# Surrogate-model predictions for known or invented materials

| crystal | symmetry | case | method | remark | result |
|---|---|---|---|---|---|
| hexagonal Hf | P6<sub>3</sub>/mmc | dilute Ru impurity | ML-DFT (r2SCAN) | - | solution energy relative to the elemental solute 0.5 eV |
| monoclinic Ba<sub>2</sub>CaAl<sub>2</sub>P<sub>4</sub> | C2/m | vanadium on the Al site | ML-hybrid DFT (HSE06) | further charges may be stable | (0/−) acceptor level above the valence band 0.9 eV |
| tetragonal Y<sub>5</sub>AsSe<sub>4</sub> | I4/mmm | (001) facet | an ML model of the study of adsorption in HSE06+D4 (starting from r2SCAN's structures) | - | OH adsorption energy (HSE06+D4) -1.2 eV |
| monoclinic K<sub>3</sub>FeWSeO<sub>8</sub> | C2/m | - | ML-r2SCAN+U | - | predicted E<sub>g</sub> 2.1 eV |
| Sc2RuZn | Fm-3m | - | ML-DFT (r2SCAN) | - | ω<sub>p</sub> 4.9 eV |
| amorphous Ge0.6Nd0.4O1.1N0.47 on Ga2AsSb | - | - | ML-r2SCAN with hybrid band edges | a learned potential made the glass; this method failed a lab check; 4f levels left out | conduction band offset (Ge<sub>0.6</sub>Nd<sub>0.4</sub>O<sub>1.1</sub>N<sub>0.47</sub> relative to Ga<sub>2</sub>AsSb) 1.6 eV |
| hexagonal BeO | P6<sub>3</sub>mc | vanadium on the Be site | ML-hybrid DFT (HSE06) | further charges may be stable | (0/−) acceptor level above the valence band 7.7 eV |
| monolayer WSSe (S side down) on Au(110) | - | - | ML-r2SCAN+rVV10 | - | unrelaxed work of separation W<sub>sep</sub> 0.8 J m-2 |
| glassy 95GeO<sub>2</sub>–5SiO<sub>2</sub> (mol%) | - | - | ML-r2SCAN+rVV10 | a learned potential made the glass | modulus of elasticity in tension 44 GPa |
| monoclinic Y<sub>2</sub>Rh<sub>5</sub>Au<sub>2</sub> | P2<sub>1</sub>/m | - | ML-DFT (r2SCAN) | - | ω<sub>p</sub> 3.0 eV |
| Sc4P5 | C2/m | (31-2) surface | ML-RPBE | - | E<sub>ad</sub> of S using RPBE -1.1 eV |
| glassy 48.7Al<sub>2</sub>O<sub>3</sub>–28.3Nb<sub>2</sub>O<sub>5</sub>–23HfO<sub>2</sub> (mol%) | - | - | ML-r2SCAN+rVV10 | a learned potential made the glass | gravimetric density 4.7 g/cm^3 |
| Zr3Au on ZnTe(110) | - | - | ML-r2SCAN with HSE06 band edges | this method failed a lab check | n-type barrier height 0.8 eV |
| tetragonal Cs<sub>2</sub>HgO<sub>2</sub>(001)/cubic Y<sub>2</sub>O<sub>3</sub>(110) interface | - | - | ML-r2SCAN+rVV10 with HSE06 band edges | - | valence band offset E<sub>v</sub>(Cs<sub>2</sub>HgO<sub>2</sub>) − E<sub>v</sub>(Y<sub>2</sub>O<sub>3</sub>) 0.2 eV |
| TaPt6Sn | P4/mmm | - | ML-DFT (r2SCAN) | - | ω<sub>p</sub> 2.8 eV |
| trigonal AgCa<sub>2</sub>Se<sub>3</sub> | P-3m1 | (01-12) facet | ML-r2SCAN+rVV10 | - | electron work function 4.9 eV |
| R-3m Ge4As2Te7(0001) on P21 Te2O5(001) | - | - | ML-r2SCAN+rVV10 with HSE06 band edges | - | valence band offset E<sub>v</sub>(Ge<sub>4</sub>As<sub>2</sub>Te<sub>7</sub>) − E<sub>v</sub>(Te<sub>2</sub>O<sub>5</sub>) 3.1 eV |
| tetragonal SrMgCl<sub>4</sub> | I4<sub>1</sub>/a | - | ML-r2SCAN and PBEsol+U | - | static ε<sub>r</sub> 8 |
| AlSb<sub>0.6875</sub>As<sub>0.3125</sub>/In<sub>0.0625</sub>Al<sub>0.9375</sub>As<sub>0.5</sub>Sb<sub>0.5</sub> interface, (001) orientation, at the in-plane lattice constant of InP | - | - | ML-HSE06 + SOC | this method failed a lab check | valence band offset E<sub>v</sub>(AlAs<sub>0.3125</sub>Sb<sub>0.6875</sub>) − E<sub>v</sub>(In<sub>0.0625</sub>Al<sub>0.9375</sub>As<sub>0.5</sub>Sb<sub>0.5</sub>) 0.2 eV |
| Pt(111) on YB<sub>6</sub>(111) | - | - | ML-r2SCAN+rVV10 | this method failed a lab check | separation work 3.4 J m-2 |
| hexagonal BaFe<sub>3</sub>Ag<sub>2</sub> | P6/mmm | (21-30) facet | ML-DFT (r2SCAN) | - | γ<sub>surf</sub> 0.8 J m-2 |
| Al(001) on NiGe(111) (MnP structure) | - | - | ML-r2SCAN+rVV10 | this method failed a lab check | separation work 2.3 J m-2 |
| AcOF | Pbca | - | ML-r2SCAN+rVV10 | - | incompressibility 106 GPa |
| cubic Pd<sub>3</sub>Sn(111)/hexagonal MoS<sub>2</sub>(0001) interface | - | - | ML-r2SCAN+rVV10 with HSE06 band edges | this method failed a lab check | n-type barrier height 0.5 eV |
| Eu on 3C-SiC(001) | - | - | ML-DFT (r2SCAN) | - | areal energy density of the interface 1.0 J m-2 |
| Y2MgZrO6 | P21/c | - | ML-DFT (r2SCAN) | - | hole effective mass m<sub>h</sub>* 2.8 m₀ |
| monoclinic Cs<sub>2</sub>Sc<sub>2</sub>HfSe<sub>6</sub> | C2/m | - | ML-HSE06+D3 | - | ΔE<sub>f</sub> -1.8 eV atom⁻¹ |
| orthorhombic C<sub>2</sub>H<sub>7</sub>N<sub>3</sub>O<sub>3</sub> | Pna2<sub>1</sub> | - | ML-hybrid DFT (HSE06) | - | predicted E<sub>g</sub> 5.1 eV |
| orthorhombic AuSn<sub>3</sub> | Cmce | paired Au-on-Sn and Sn-on-Au antisites, charge: 0 | ML-DFT (r2SCAN) | - | formation energy of a close antisite pair 0.8 eV |
| hexagonal HoNb<sub>3</sub>O<sub>6</sub> | P6<sub>3</sub>22 | (0001) facet, from the bulk band edges | ML-hybrid DFT (HSE06) | 4f levels left out | IP 2.7 eV |
| rhombohedral B<sub>2</sub>O<sub>3</sub> | R-3c | - | ML-PBE0 | - | ε<sub>inf</sub> 2.5 |
| glassy Zr<sub>13</sub>In<sub>6</sub>S<sub>76</sub>Te<sub>5</sub> | - | - | ML-r2SCAN+rVV10 | a learned potential made the glass | gravimetric density 3.2 g/cm^3 |